{"formula": "CoIr3", "sg": "P63/mmc", "xc": "ML-r2SCAN", "interband ε2 (0.75 eV)": 75}